Y5Hf3N8 in R3m, #160 by ML-DFT-r2SCAN -> resistivity at 300 K 16 μΩ cm
CaN2 in I4/mmm, #139 by ML-DFT-r2SCAN -> resistivity at 300 K 44 μΩ cm
Nd3Hf2Th3Te8 in R3m, #160 by ML-DFT-r2SCAN -> resistivity at 300 K 66 μΩ cm
La5Sb4P in I4/mmm, #139 by ML-DFT-PBEsol -> resistivity at 300 K 56 μΩ cm
La4Ru in Pbcm by ML-DFT-r2SCAN -> resistivity at 300 K 289 μΩ cm
YTaRuSe in Pm, #6 by ML-PBEsol with spin–orbit coupling -> resistivity at 300 K 63 μΩ cm
Zr2AlZn5Ga14Ag6 in I4/mmm, #139 by ML-DFT-PBEsol -> resistivity at 300 K 23 μΩ cm
BaRh3 in R-3m by ML-DFT-r2SCAN -> resistivity at 300 K 107 μΩ cm
Ni21Ga2B6 in Fm-3m, #225 by ML-DFT-PBEsol -> resistivity at 300 K 27 μΩ cm
Hf3CuSi3 in C2/m, #12 by ML-PBEsol with spin–orbit coupling -> resistivity at 300 K 43 μΩ cm
Ho5Se7 in C2/m, #12 by ML-DFT-r2SCAN -> resistivity at 300 K 86 μΩ cm
PdAg40Au15 in P1 by ML-DFT-r2SCAN -> resistivity at 300 K 3.8 μΩ cm
SrCa3Mn4C4 in P4/nmm by ML-DFT-r2SCAN -> resistivity at 300 K 43 μΩ cm
Ta5Nb15Hg4Bi8 in P4/mmm, #123 by ML-DFT-r2SCAN -> resistivity at 300 K 66 μΩ cm
HfZrC in F-43m, #216 by ML-DFT-r2SCAN -> resistivity at 300 K 22 μΩ cm
CaAuAl2 in Cmcm by ML-DFT-r2SCAN -> resistivity at 300 K 14 μΩ cm
LaNiS2 in Amm2 by ML-DFT-r2SCAN -> resistivity at 300 K 96 μΩ cm
TaMo7Ge4Si12 in P4/mmm, #123 by ML-DFT-r2SCAN -> resistivity at 300 K 29 μΩ cm
Ac3MnSi5 in Fdd2, #43 by ML-DFT-r2SCAN -> resistivity at 300 K 128 μΩ cm
V2NiIrPd2Au2 in Pmm2, #25 by ML-DFT-r2SCAN -> resistivity at 300 K 44 μΩ cm
Mg2ZrGa2Ag in Cmcm, #63 by ML-DFT-r2SCAN -> resistivity at 300 K 25 μΩ cm
CaYZn2 in Fm-3m by ML-DFT-r2SCAN -> resistivity at 300 K 18 μΩ cm
Sr2Sn3Pt3 in P-3m1, #164 by ML-DFT-PBEsol -> resistivity at 300 K 27 μΩ cm
YRe2O6 in C2/c by ML-DFT-PBEsol -> resistivity at 300 K 85 μΩ cm
Y3IrMg2Sn3 in P-62m, #189 by ML-DFT-r2SCAN -> resistivity at 300 K 47 μΩ cm
Sm2SnSb in R-3m, #166 by ML-DFT-PBEsol -> resistivity at 300 K 28 μΩ cm
Mo2C in P-31m, #162 by ML-DFT-r2SCAN -> resistivity at 300 K 49 μΩ cm
Fe5Mg in Cmmm, #65 by ML-DFT-PBEsol -> resistivity at 300 K 16 μΩ cm
AuBi2 in P6/mmm, #191 by ML-PBEsol with spin–orbit coupling -> resistivity at 300 K 26 μΩ cm
BaIrSi3 in I4mm, #107 by ML-PBEsol with spin–orbit coupling -> resistivity at 300 K 34 μΩ cm
AlGe5As4 in C2/m, #12 by ML-DFT-r2SCAN -> resistivity at 300 K 48 μΩ cm
Ba3Sc2Cr2As2O5 in I4/mmm, #139 by ML-DFT-PBEsol -> resistivity at 300 K 92 μΩ cm